Task: estimate the ML-r²SCAN with HSE06's shift result for amorphous Al₀.₈₂B₀.₁₈O₁.₅ (remark: a learned potential made the glass; this method failed a lab check).
Answer: refractive index at 633 nm 1.644

Q: What does ML-r²SCAN with HSE06's shift give for amorphous SiZrAlLiOxNy (Si:Zr:Al:Li = 69:17:9:5, O:N = 72:28) (remark: a learned potential made the glass; this method failed a lab check)?
A: The refractive index at 633 nm is 1.788.

Q: What does ML-r²SCAN with HSE06's shift give for amorphous N-B-H-Si (29 at.% B, 23 at.% H and 11 at.% Si, balance N, ρ = 2.708 g/cm³) (remark: a learned potential made the glass; this method failed a lab check)?
A: The refractive index at 633 nm is 2.234.

Q: What does ML-r²SCAN with HSE06's shift give for amorphous La₀.₅₁Zr₀.₄₃Al₀.₀₆O₁.₇₁₅ (remark: a learned potential made the glass; this method failed a lab check)?
A: The refractive index at 633 nm is 2.086.

Q: What does ML-r²SCAN with HSE06's shift give for amorphous SiAlOxNy (Si:Al = 72:28, O:N = 85:15) (remark: a learned potential made the glass; this method failed a lab check)?
A: The refractive index at 633 nm is 1.597.

Task: estimate the ML-r²SCAN with HSE06's shift result for amorphous Si61Ba39 oxynitride with 40% N (remark: a learned potential made the glass; this method failed a lab check).
Answer: refractive index at 633 nm 1.825

Task: estimate the ML-r²SCAN with HSE06's shift result for amorphous Al₀.₆Ta₀.₁₇Si₀.₁₅Hf₀.₀₈O₁.₇₈₅ (remark: a learned potential made the glass; this method failed a lab check).
Answer: refractive index at 633 nm 1.775

Task: estimate the ML-r²SCAN with HSE06's shift result for amorphous Zn₀.₈₁Ga₀.₁₉O₁.₀₉₅ (remark: a learned potential made the glass; this method failed a lab check).
Answer: refractive index at 633 nm 2.019